Estimates, from a fitted model

For each compound: ML-estimated fundamental band gap [eV]; ML-estimated dielectric constant; ML-estimated bulk modulus [GPa]; ML-estimated highest phonon frequency [cm⁻¹]; ML-estimated enthalpy of formation from the elements [eV atom⁻¹]
Mg1 S2 = 3.41, 8.9, 68, 480, -1.17
Nd₂Zr₁.₉Ti₀.₁O₇ = 4.46, 29.9, 160, 770, -3.80
HgSe₀.₂S₀.₈ = 0.89, 20.7, 56, 300, -0.23
Sr₀.₆Li₂Mg₀.₄TiO₄ = 4.13, 14.2, 100, 780, -2.93
Ga1 Sb1 Te1 = 0.76, 17.6, 34, 240, -0.34
EuVO₃.₂S₀.₈ = 1.75, 13.4, 100, 760, -2.74
P1 Si3.6Ge0.4P4Ru = 1.80, 17.6, 120, 520, -0.44
KDy2Ag3Te5 = 1.22, 15.4, 38, 170, -0.97
ScI1.8Ta1.2O9 = 3.88, 26.6, 60, 930, -1.98
BiO₀.₇₃S₀.₂₇ = 0.94, 85, 69, 430, -0.86
Zn₃Bi₀.₄₉Sb₁.₃₅Te₀.₀₁P₀.₁₅ = 0.26, 26.0, 56, 250, -0.12
ZnGa2B0.71O3.29 = 3.67, 7.8, 80, 1100, -1.94
NaMnSbO4 = 2.54, 10.3, 110, 730, -1.94
Cu1 Ga1 Se4 Zn2 = 1.78, 9.9, 66, 250, -0.71
Si₀.₇₅Zr₂.₂₅N₄ = 2.57, 26.1, 210, 930, -1.62
Ag2 Ba3 Ge2 S2 Te6 = 1.01, 15.4, 33, 320, -0.98
Ag1 Br8 Ge2 I1 = 2.73, 6.1, 11, 300, -0.62
Ba4 Br2 Ge3 S9 = 2.86, 9.5, 30, 440, -1.55
Ag2 Ca1 Ge1 S4 = 1.92, 12.0, 48, 400, -0.83
Br1 Nb1 O5 = 3.34, 18.4, 31, 950, -1.20
LaAs₀.₁₁N₀.₈₉ (P6₃mc, #186) = 1.18, 57, 100, 470, -1.57
Ru0.94Fe0.06S1.9 = 1.26, 17.2, 190, 460, -0.69
Rb₀.₉₅Cs₀.₀₅AlF₄ = 10.78, 6.2, 51, 650, -3.69
Cu1 H4 Li2 Mo2 O10 = 2.90, 7.0, 43, 2300, -1.67